# Predictions of a model fitted to DFT

Compound & Space group & System & Functional & Remark & Result \\
\hline
Rb2SrCaMnPtBr11 & P31m, #157 & - & ML-r2SCAN+U+rVV10 & - & m_h* 8.0 m₀ \\
ZnMnSc2O6 & P21/c, #14 & calculated at 300 K & ML-r2SCAN+U & - & isotopically pure κ_ph 3.9 W/m-K \\
C18H10Cl2N2O & P-1 & - & ML-r2SCAN & - & r2SCAN electronic dielectric constant 3.33 \\
gallium (010)–calcium fluoride (110) (fluorite type) interface & - & - & ML-r2SCAN+rVV10 with HSE06 band edges & - & electron barrier height 4.18 eV \\
Ni9GeAs2 & P4/mmm, #123 & - & ML-r2SCAN & - & plasma energy ħω_p 3.09 eV \\
a-Dy0.7Ga0.3O1.5 on a 1L-WSe2 substrate & - & - & ML-r2SCAN with hybrid band edges & a learned potential made the glass; this method failed a lab check; 4f levels left out & electron barrier height 1.98 eV \\
Cr3Ir5 & Cmmm & (201) surface & ML-r2SCAN & - & specific surface energy 2.73 J/m² \\
Os5Ti & Cmmm, #65 & - & ML-r2SCAN & - & incompressibility 346 GPa \\